# A fitted model's guesses for possibly hypothetical materials

## SrTaWO6 (P42nm)
ML-r²SCAN+U results
CBM effective mass: 2.02 mₑ